Machine-learned estimates follow: all values approximate what the named method would give, and none is a calculation or measurement. Some random noise has been added.

Q: What is the estimated HSE06 pair binding energy for the Co-on-Zn substitution and an extra B atom between lattice sites in adjacent positions in the wurtzite ZnO lattice (remark: all defects neutral)? A: 2.7 eV.
Here the work of separation for the interface between Ru(0001) and SrO(001) (rock salt structure) containing 8.7 N atoms per square nanometre (remark: not checked against measurements) is given by estimated r2SCAN as 0.7 J/m2.
For interstitial F at the boundary between Si(001) and a film of amorphous ErLaO3 (remark: an idealized interface; a learned potential made the glass), estimated r2SCAN gives the interfacial segregation energy (energy at the preferred interface site, taking the semiconductor interior as zero) as -1.6 eV.
The estimated HSE06 result for the association energy (energy released on pairing, with all species neutral) of β-Ga2O3 with the Nb_i defect sitting right next to one Sr atom in place of a host Ga atom is 4.33 eV.
[estimated HSE06] The neutral binding energy (referenced to the two isolated neutral defects, positive if pairing is favoured) for the nearest-neighbour configuration of Te occupying one As site and one Ba atom in place of a host B atom in zinc-blende BAs is 1.9 eV.
Estimated HSE06 defect binding energy (pair and separate parts all uncharged, positive means bound) for a complex of one F atom in an interstitial position and Hf on a host lattice site at nearest-neighbour separation in Si (Fd-3m): 1.4 eV.
Our estimated r2SCAN estimate of the segregation energy (negative when the best interface site is more stable than a site inside the semiconductor) for substitutional Al on the Si site sitting between the La3In film and the SiGe(110) surface (remark: an idealized interface) is -0.7 eV.
Property: impurity-modified work of separation; system: a film of V(110) on Zr-ended Zr2SnC(0001) (211 MAX structure) with 9.2e14 Mg atoms per square centimetre at the interface (remark: this method has passed no lab check, and failed one on pairs that react); estimated r2SCAN+rVV10 value: 2.7 J/m2.
The estimated r2SCAN result for the interface segregation energy (lowest-energy interface site minus semiconductor bulk site) of Zr at an interstitial site where TiPt8 (relaxed from COD 1522696) meets SiGe(110) (remark: an idealized interface) is -3.74 eV.
Method: estimated HSE06; property: pair binding energy (neutral charge states, negative if unbound); structure: the nearest-neighbour configuration of a single Mg atom replacing Ge and Sc at an interstitial site in SiGe, ordered as zinc blende (the real alloy is random); value: about 2.64 eV.
For the B interstitial at the buried interface of La5Si3-covered Si(001) (remark: an idealized interface), estimated r2SCAN gives the interfacial segregation energy (energy at the preferred interface site, taking the semiconductor interior as zero) as about -2.53 eV.
The entry for MoSi2(001) (molybdenum disilicide structure) coated with Cu(001), with B at 0.25 monolayer coverage at the boundary (remark: this method has passed no lab check, and failed one on pairs that react) records the estimated r2SCAN+rVV10 interfacial work of separation as 3.47 J/m2.
System: the Y_Ge substitutional defect in the first coordination shell of an extra O atom between lattice sites in germanium; functional: estimated HSE06; association energy (energy released on pairing, with all species neutral): 1.8 eV.
Our estimated HSE06 estimate of the pair stabilization energy (energy saved by combining two neutral defects into a neutral complex) for Se on the As sublattice adjacent to vanadium at an interstitial site in BAs is 0.74 eV.
Method: estimated HSE06; property: neutral complex binding energy; structure: a pair of adjacent defects in HfO2 (P21/c) comprising one Si atom in place of a host O atom and Mn at a site normally held by Hf; value: about 3.7 eV.
Q: What is the estimated r2SCAN best-site segregation energy for the amorphous ZrO1.71N0.19/SiGe3(001) heterointerface hosting an extra Nb atom between lattice sites (remark: an idealized interface; a learned potential made the glass)? A: -4.1 eV.
